{"compound": "Au2InSbSe4", "space_group": "Cm", "method": "ML-r2SCAN and r2SCAN+rVV10", "ε(0)": 19.5}
{"compound": "(10-1) OsAsTe surface", "space_group": "P21/c, No. 14", "system": "from the bulk band edges", "method": "ML-HSE", "IP [eV]": 5.33}
{"compound": "β-MoTe2 (001) on top of InSb (110)", "method": "ML-r2SCAN+rVV10", "remark": "this method failed a lab check", "work of separation [J/m²]": 0.24}
{"compound": "(10-13) Cs2Sc2Te3S surface", "space_group": "P3m1, No. 156", "method": "ML-r2SCAN+rVV10", "IP [eV]": 3.92}
{"compound": "In3S2", "space_group": "R-3m, No. 166", "method": "ML-r2SCAN+rVV10", "enthalpy of formation [eV/atom]": -0.51}
{"compound": "HfSn3O8", "space_group": "P-1", "system": "Hf and Sn on each other's sites, charge: 0", "method": "ML-r²SCAN", "defect formation energy E_form of a closely spaced antisite pair [eV]": -0.09}
{"compound": "stannic pyrophosphate (SnP2O7)", "space_group": "P21, No. 4", "method": "ML-r²SCAN", "B0 [GPa]": 63}
{"compound": "metallic silver (Ag)", "space_group": "P63/mmc, No. 194", "system": "(10-10)-oriented surface", "method": "ML-r2SCAN+rVV10", "surface energy [J/m²]": 1.24}
{"compound": "a-Mg2Ta2O7 on an InGaAs2 substrate", "method": "ML-r2SCAN with hybrid band edges", "remark": "a learned potential made the glass; this method failed a lab check", "conduction band offset (barrier for electrons) [eV]": 2.60}
{"compound": "ScNi5 on a diamond (100) substrate", "method": "ML-r2SCAN with HSE06 band edges", "remark": "this method failed a lab check", "n-type barrier height [eV]": 4.17}
{"compound": "NiAs2 on a β-Ga2O3 (100) substrate", "method": "ML-r2SCAN with HSE06 band edges", "remark": "this method failed a lab check", "n-type barrier height [eV]": 1.07}
{"compound": "Al(111) on TiSi2(010) (C54 structure)", "method": "ML-r2SCAN+rVV10", "remark": "this method failed a lab check", "work of separation [J/m²]": 2.34}
{"compound": "(001) LiGaSi surface", "space_group": "Cmmm, No. 65", "method": "ML-r²SCAN", "workfunction [eV]": 3.80}
{"compound": "cubic GeTe (110) on top of BaSe3 (100)", "method": "ML-r2SCAN+rVV10", "remark": "this method failed a lab check", "work of separation [J/m²]": 0.56}
{"compound": "CoFe2P3", "space_group": "Ibca, No. 73", "method": "ML-r²SCAN", "rigidity modulus [GPa]": 137}
{"compound": "MoPd", "space_group": "Pmma, No. 51", "system": "Mo–Pd antisite pair, charge: 0", "method": "ML-r²SCAN", "defect formation energy E_form of a closely spaced antisite pair [eV]": 0.94}